Surrogate-model predictions

[ML-estimated r2SCAN+rVV10] CdF2(110) [Fm-3m] covered by NbRh3(100) [Pm-3m] (remark: this method failed a lab check: work of separation): work of separation per unit area = 2.14 J/m2
[ML-estimated r2SCAN+rVV10] ZrN(100) [Fm-3m] covered by TiSi2(010) [Cmcm]: work of separation per unit area = 2.36 J/m2
[ML-estimated r2SCAN+rVV10] HfSe2(0001) [P-3m1] covered by K3As(0001) [P6_3/mmc]: work of separation per unit area = 0.52 J/m2
[ML-estimated r2SCAN+rVV10] TiSi2(010) [Fddd] covered by ZrRu(100) [Pm-3m]: work of separation per unit area = 4.46 J/m2
[ML-estimated r2SCAN+rVV10] GaSb(111)A [F-43m] covered by AuZn(111) [Pm-3m] (remark: this method failed a lab check: work of separation): work of separation per unit area = 1.41 J/m2
[ML-estimated r2SCAN+rVV10] NbAs(001) [I4_1md] covered by Co(0001) [P6_3/mmc]: work of separation per unit area = 4.39 J/m2
[ML-estimated r2SCAN+rVV10] CdCl2(0001) [R-3m] covered by GdNbO4(110) [C2/c]: work of separation per unit area = 0.4 J/m2
[ML-estimated r2SCAN+rVV10] Ni3S2(10-11) [R32] covered by Ti3AlC2(0001) [P6_3/mmc]: work of separation per unit area = 3.74 J/m2